* amorphous 60In₂O₃·17.6ZnO·16SiO₂·6.4HfO₂: ML-r2SCAN meta-GGA (remark: a learned potential made the glass) static dielectric constant 15.0
* a-(In₂O₃)₀.₅₉₆(Ga₂O₃)₀.₃₂₇(ZnO)₀.₀₇₇: ML-r2SCAN meta-GGA (remark: a learned potential made the glass) static dielectric constant 14.7